Neural-network predictions:

With ML-DFT (r2SCAN), we obtain for Y8ZnIn3Ga8 (space group #12) a plasma frequency of 2.42 eV. With ML-DFT (r2SCAN), we obtain for Sc3Zn2Zr2 (space group #65) a plasma frequency of 2.74 eV. Calculations on La7MnFe7Sn10 (space group #107) with ML-DFT (r2SCAN) yield a plasma frequency of 1.64 eV. With ML-r2SCAN+rVV10, we obtain for MoAlSi (space group #107) a plasma frequency of 3.89 eV. With ML-r2SCAN+rVV10, we obtain for La4SbAs2P (space group #47) a plasma frequency of 0.46 eV. With ML-DFT (r2SCAN), we obtain for Y2RhZnAu (space group P21/m) a plasma frequency of 3.22 eV. Calculations on TiAg5Hg (space group #11) with ML-DFT (r2SCAN) yield a plasma frequency of 3.41 eV. Calculations on MnPd3Pt2 (space group #65) with ML-DFT (r2SCAN) yield a plasma frequency of 4.65 eV. With ML-DFT (r2SCAN), we obtain for MgIr2Cu (space group #123) a plasma frequency of 6.49 eV. With ML-DFT (r2SCAN), we obtain for YAg2Ga2 (space group I4/mmm) a plasma frequency of 5.97 eV. With ML-DFT (r2SCAN), we obtain for Ta8Pt2C7 (space group #123) a plasma frequency of 4.45 eV. Calculations on Mg7V4Ga16Pd4Pt (space group #38) with ML-DFT (r2SCAN) yield a plasma frequency of 2.37 eV.